formula, symmetry, method, birefringence Δn at long wavelengths
CuPdNa2F8, "Cmmm, No. 65", ML-r²SCAN+U shifted to the HSE06 gap, 0.167
PbFe12Ca3Sr2O21, "C2, No. 5", ML-r²SCAN+U shifted to the HSE06 gap, 0.063
La2Te2O, Cmc21, ML-r²SCAN+rVV10 shifted to the HSE06 gap, 0.107
Ag3P2F3, I4mm, ML-r²SCAN shifted to the HSE06 gap, 0.41
C12H21CuN2Fe, "P-1, No. 2", ML-r²SCAN+rVV10 shifted to the HSE06 gap, 0.089
LiCO, "Pnma, No. 62", ML-r²SCAN shifted to the HSE06 gap, 0.61
C12H8S4, "P-1, No. 2", ML-r²SCAN+rVV10 shifted to the HSE06 gap, 0.61
K2HfBeCu3F14, R-3m, ML-r²SCAN shifted to the HSE06 gap, 0.035
C17H9F4Sb, P-1, ML-r²SCAN+rVV10 shifted to the HSE06 gap, 0.44
UAtIBr, "R3m, No. 160", ML-r²SCAN+rVV10 shifted to the HSE06 gap, 0.125
HfTl2I4Cl2, "C2/m, No. 12", ML-r²SCAN+rVV10 shifted to the HSE06 gap, 0.089
RhPSe3S, "C2/m, No. 12", ML-r²SCAN+rVV10 shifted to the HSE06 gap, 0.43
YNa2KS3, "Pmmn, No. 59", ML-r²SCAN+rVV10 shifted to the HSE06 gap, 0.061
CoAgRbO3, "P-1, No. 2", ML-r²SCAN+U shifted to the HSE06 gap, 0.65
(C8H14N2)Br2, "P-1, No. 2", ML-r²SCAN+rVV10 shifted to the HSE06 gap, 0.203
CsH2PO4, "P-1, No. 2", ML-r²SCAN shifted to the HSE06 gap, 0.033